Properties predicted by machine learning for materials that may not exist:

compound  symmetry  theory  rigidity modulus [GPa]
beta-Ta$_3$Ge  -  ML-r2SCAN  85
ordered Ba$_{0.8}$Sr$_{0.2}$S  Immm, no. 71  ML-r²SCAN+rVV10  27.8
ZnWO$_4$  P2/c, no. 13  ML-r2SCAN  54
Mg$_3$In$_2$S$_6$  C2/m, no. 12  ML-r2SCAN  39.8
BiHg$_2$I$_2$  P2$_1$/c, no. 14  ML-r²SCAN+rVV10  6.8
SrBeOS  P6$_3$mc, no. 186  ML-r2SCAN  43.0
HgCu4Au3O12  Im-3  ML-r²SCAN+U  73
Rb$_6$V$_6$Ge$_5$W$_6$O$_{46}$  P$\bar{1}$, no. 2  ML-r2SCAN  27.7
Fr$_2$LiRhF$_6$  Fm$\bar{3}$m, no. 225  ML-r²SCAN+rVV10  23.5
Cu$_3$NiO$_6$  C2/m, no. 12  ML-r²SCAN+U  42.2
YV21SbTe2S3  Amm2  ML-r²SCAN+rVV10  67
Tb4Sm2Ti3O15  P21/c  ML-r2SCAN  88
Li$_3$GaF$_6$  P2$_1$/m, no. 11  ML-r²SCAN+U  31.8
CsGaSnTe$_4$  P4/n, no. 85  ML-r²SCAN+rVV10  8.1
RbHgTeS  R$\bar{3}$m, no. 166  ML-r²SCAN+rVV10  7.6
CoNi$_{12}$Pd$_3$Au$_8$  P$\bar{3}$m1, no. 164  ML-r2SCAN  51